At the ML-r2SCAN+rVV10 level, one phosphorus and one antimony atom with their lattice sites swapped in ordered GaSb0.25P0.75 (space group P-43m) (charge: 0) shows an energy to exchange two nearby atoms of -0.31 eV.